# Values estimated by a neural network for materials that may not exist (not simulated directly)

ScIn2Cl9 (space group P-3m1) was studied in ML-r2SCAN, where its mh equals 4.3 m_e. Within ML-r2SCAN, AgAlTeS (space group Cc) is found to have a mh of 0.86 m_e. Within ML-r2SCAN+rVV10, Tl6Te16H14Se9Cl2O30 (space group P1) is found to have a mh of 3.8 m_e. RbNaLiBr3 (space group P21/m) was studied in ML-r2SCAN+rVV10, where its mh equals 3.7 m_e. Within ML-r2SCAN+U, Mn6S5F7 (space group P1) is found to have a mh of 2.57 m_e. Within ML-r2SCAN, Y2BO3N (space group P3m1) is found to have a mh of 2.81 m_e. Within ML-r2SCAN, ZnLuNpO6 (space group P-31c) is found to have a mh of 2.70 m_e. Ba3MgUS6 (space group R-3c) was studied in ML-r2SCAN+rVV10, where its mh equals 8.6 m_e.